Task: estimate the ML-r2SCAN+U+rVV10 result for Ni2IF3 (P-3m1).
Answer: electron band mass 6.5 m₀

Q: What does ML-r2SCAN+rVV10 give for Al(100)/single-layer HfS2?
A: The unrelaxed interfacial cleavage energy is 0.39 J m⁻².

Q: What does ML-r2SCAN with HSE06 band edges give for IrTe2 on Si(111), with segregated Ga (remark: this method failed a lab check)?
A: The n-type SBH is 0.63 eV.

Q: What does ML-r2SCAN with HSE06's shift give for amorphous Te-Ga-S (33 at.% Ga and 23 at.% S, balance Te) (remark: a learned potential made the glass; this method failed a lab check)?
A: The predicted Tauc-plot optical bandgap is 0.96 eV.